About these data: all values are estimated by a machine-learned model of the named method and are neither calculated nor measured. Some random noise has been added.

Our estimated r²SCAN estimate of the segregation energy (best interface site versus semiconductor bulk, negative values favour pile-up) for B on a host lattice site where amorphous Tm0.7Al0.3O0.91N0.39 meets SiGe3(001) (remark: an idealized interface; a learned potential made the glass) is -0.7 eV.
Entry for a C(i)-Cl(Se) pair in ZnSe: estimated HSE binding energy (positive if they attract) (between neutral defects) = 1.8 eV.
Evaluating the interstitial trapping energy (energy before capture minus energy after, neutral charge states throughout) for the Ti interstitial attached to a vacancy with three Bi on neighbouring lattice sites in diamond-cubic Ge (Fd-3m) with estimated HSE gives 1.7 eV.
Modelling copper(001) on vanadium pentoxide (001) with 4.1 atoms/nm² of Mn between them (remark: this method failed a lab check: a work of adhesion's change between two substrates) with estimated r²SCAN+rVV10, one finds that the relaxed separation work is 1.19 J m⁻².
